Output of a DFT surrogate for known or invented materials (not calculations):

When a-Ti0.6Tb0.4O1.8/germanium is calculated with ML-r2SCAN with hybrid band edges (remark: a learned potential made the glass; this method failed a lab check; 4f levels left out), the electron barrier is 1.71 eV.

We ran ML-r2SCAN with hybrid band edges on amorphous Y0.8Ac0.2O1.5 on Si (remark: a learned potential made the glass; this method failed a lab check) and found that its electron barrier is 1.58 eV.

We ran ML-r2SCAN with hybrid band edges on a-Ga0.8Ti0.2O1.16N0.29/InGaAs2 (remark: a learned potential made the glass; this method failed a lab check) and found that its electron barrier is 1.30 eV.

We ran ML-r2SCAN with hybrid band edges on amorphous La0.8Sm0.2O1.5 on 4H-SiC (remark: a learned potential made the glass; this method failed a lab check; 4f levels left out) and found that its electron barrier is -0.03 eV.

We ran ML-r2SCAN with hybrid band edges on a-Sc0.6Nd0.4O1.5/InGaAs2 (remark: a learned potential made the glass; this method failed a lab check; 4f levels left out) and found that its electron barrier is 2.75 eV.

When amorphous Hf0.8Si0.2O2 on InP is calculated with ML-r2SCAN with hybrid band edges (remark: a learned potential made the glass; this method failed a lab check), the electron barrier is 2.96 eV.

We ran ML-r2SCAN with hybrid band edges on a-Hf0.7Ta0.3O2.15/AlGaAs2 (remark: a learned potential made the glass; this method failed a lab check) and found that its electron barrier is 0.95 eV.

When amorphous Hf0.7Al0.3O1.85 on monolayer WS2 is calculated with ML-r2SCAN with hybrid band edges (remark: a learned potential made the glass; this method failed a lab check), the electron barrier is 1.96 eV.

When amorphous Sc0.8Zr0.2O1.6 on SiGe is calculated with ML-r2SCAN with hybrid band edges (remark: a learned potential made the glass; this method failed a lab check), the electron barrier is 1.93 eV.

We ran ML-r2SCAN with hybrid band edges on amorphous Be0.6Ga0.4O1.2 on monolayer WSe2 (remark: a learned potential made the glass; this method failed a lab check) and found that its electron barrier is 1.00 eV.

When a-Y0.8Sm0.2O1.5/gallium nitride is calculated with ML-r2SCAN with hybrid band edges (remark: a learned potential made the glass; this method failed a lab check; 4f levels left out), the electron barrier is 1.32 eV.

We ran ML-r2SCAN with hybrid band edges on amorphous Sc0.7Al0.3O1.5 on monolayer WS2 (remark: a learned potential made the glass; this method failed a lab check) and found that its electron barrier is 2.34 eV.

When a-Ca0.6Ta0.4O1.6/4H-SiC is calculated with ML-r2SCAN with hybrid band edges (remark: a learned potential made the glass; this method failed a lab check), the electron barrier is 0.16 eV.

When a-Al0.6P0.4O1.9/silicon is calculated with ML-r2SCAN with hybrid band edges (remark: a learned potential made the glass; this method failed a lab check), the electron barrier is 2.72 eV.

We ran ML-r2SCAN with hybrid band edges on a-Ho0.8Zr0.2O1.37N0.15/gallium phosphide (remark: a learned potential made the glass; this method failed a lab check; 4f levels left out) and found that its electron barrier is 1.17 eV.

We ran ML-r2SCAN with hybrid band edges on amorphous Ge2Nb2O9 on Si (remark: a learned potential made the glass; this method failed a lab check) and found that its electron barrier is 0.65 eV.

When a-Lu2Zr2O7/single-layer molybdenum disulfide is calculated with ML-r2SCAN with hybrid band edges (remark: a learned potential made the glass; this method failed a lab check), the electron barrier is 2.79 eV.

When a-Ti0.8Y0.2O1.9/3C-SiC is calculated with ML-r2SCAN with hybrid band edges (remark: a learned potential made the glass; this method failed a lab check), the electron barrier is 1.01 eV.

When amorphous Pr1O1.29P0.14 on 4H-SiC is calculated with ML-r2SCAN with hybrid band edges (remark: a learned potential made the glass; this method failed a lab check; 4f levels left out), the electron barrier is -0.02 eV.

We ran ML-r2SCAN with hybrid band edges on a-Nb0.8Ba0.2O2.2/SiGe3 (remark: a learned potential made the glass; this method failed a lab check) and found that its electron barrier is 1.02 eV.

We ran ML-r2SCAN with hybrid band edges on amorphous La0.8Sc0.2O1.5 on monolayer MoSe2 (remark: a learned potential made the glass; this method failed a lab check) and found that its electron barrier is 3.38 eV.

We ran ML-r2SCAN with hybrid band edges on a-Al0.6Ti0.4O1.7/4H-SiC (remark: a learned potential made the glass; this method failed a lab check) and found that its electron barrier is 0.12 eV.

We ran ML-r2SCAN with hybrid band edges on a-Ta0.6Sc0.4O2.1/single-layer molybdenum diselenide (remark: a learned potential made the glass; this method failed a lab check) and found that its electron barrier is 1.22 eV.

When a-Si0.8Ge0.2O2/SiGe3 is calculated with ML-r2SCAN with hybrid band edges (remark: a learned potential made the glass; this method failed a lab check), the electron barrier is 3.18 eV.